tetragonal Zn₂₀Co₁₆Ni₃Pd (space group P4/m) / ML-r2SCAN meta-GGA / compression modulus 151 GPa
Co (space group Fm-3m), dilute Sb solute / ML-r2SCAN meta-GGA / enthalpy of solution from the pure element 0.63 eV
Sc4Rh2Te (space group P4/mmm) / ML-r2SCAN+rVV10 / compression modulus 84 GPa
MoZnSn4 (space group I4/mcm), (101) surface / ML-r2SCAN meta-GGA / electron work function 4.25 eV
P-3m1 HfS2(0001) on F-43m ZnSe(110) / ML-r2SCAN+rVV10 (remark: this method failed a lab check) / interface separation energy 0.22 J/m^2
Ba4Zn9Ge4N14 (space group Pmc21), neutral N vacancy, N-rich / ML-r2SCAN meta-GGA / formation enthalpy 1.63 eV
ScAl7N8 (space group Cm), N vacancy / ML-HSE06 hybrid DFT (remark: further charges may be stable) / charge-state transition level (0/+) referenced to the VBM 3.86 eV
interface between aluminum(001) and molybdenum monocarbide (101̄1) (tungsten carbide structure) / ML-r2SCAN+rVV10 (remark: this method failed a lab check) / work of interfacial separation per unit area 3.31 J/m^2
amorphous As73Si18Zn9 oxide / ML-r2SCAN meta-GGA (remark: a learned potential made the glass) / static k value 7.49
monoclinic Re₁₁SnH₁₈S₃O₄ (space group C2) / ML-r2SCAN+rVV10 / ΔHf -0.33 eV/atom
cubic lead selenide (100) covered by PbFCl-type NdSF(001) / ML-r2SCAN+rVV10 with HSE06 band edges (remark: 4f levels left out) / valence-band edge of NdSF above that of PbSe -1.97 eV
cubic MgScCu₄ (space group F4̄3m) / ML-DFT-LDA / shear modulus μ 56 GPa